Crystal  Space group  Method  Hole mass [m0]
AgCaP  #11  ML-r2SCAN  0.23
N4O2OsRb2  #14  ML-r2SCAN+rVV10  13
In2V2O7  C2/c  ML-r2SCAN+U  3
In2W3O12  Pbcn  ML-r2SCAN  9
Ca2O8PdV2  #174  ML-r2SCAN+rVV10  9
Ra4In2P4Se4S5  P-1  ML-r2SCAN+rVV10  2.1
HNaO4Se  #14  ML-r2SCAN  16
CrCo3H8S9O3  P3m1  ML-r2SCAN+U  3.1